ordered Sr0.5Ca1.5TaAlO6 (P21/c)
functional: ML-r²SCANh
density: 6.03 g/cm³

CaCePa2O8 (I-4m2)
functional: ML-r2SCAN
density: 8.21 g/cm³

K2AgPS4 (P-1)
functional: ML-r²SCAN+rVV10
highest phonon frequency: 578 cm-1

CuNi20Ge6P5 (P-62m)
functional: ML-r2SCAN
elastic constant (C12): 156 GPa

C6H14CuV4O12 (P-1)
functional: ML-r²SCAN+rVV10
magnetisation: 0.053 T

ordered Cd0.5Zn0.5TeO3 (C2/c)
functional: ML-r²SCAN+rVV10 shifted to the HSE06 gap
efficiency of an ideal solar cell 0.5 μm thick by direct absorption: 0.0 %

LaSiNbO6 (Pna21)
functional: ML-r2SCAN
r2SCAN gap without the coupling: 3.77 eV

Ti4Sn3Ge3BiC2 (P-6m2)
functional: ML-r2SCAN
elastic constant (C13): 40 GPa

La6Ga2Bi3Te4Se3 (P63/mmc)
functional: ML-r²SCAN+rVV10
net magnetic moment: 0.000 μB per atom

NbSeFe4 (P-3m1)
functional: ML-r2SCAN
transverse sound speed: 2.40 km/s

Na6BaTi8O20(11-20) (R-3)
functional: ML-r²SCAN+U
estimated gap at face: 3.16 eV

Ga5P3Te2S (Pmm2)
functional: ML-r2SCAN
hole mass (along c): 1.54 m_e

Ti5MoN6 (C2/m)
functional: ML-r2SCAN
absorption of a small sphere in water (400 to 700 nm): 35.3 μm²/μm³

ordered Cs0.5Rb0.5ZnF3 (P1), T/K = 300
functional: ML-r2SCAN
lattice thermal conductivity in 100 nm grains: 0.91 W/(m K)

Sr2Co5Si8O22(OH)2 (C2/m)
functional: ML-r2SCAN
cohesive energy: 5.88 eV/atom

C8H16O5Sn (C2/c)
functional: ML-r²SCAN+rVV10 shifted to the HSE06 gap
onset of direct absorption at 1 per μm: 4.97 eV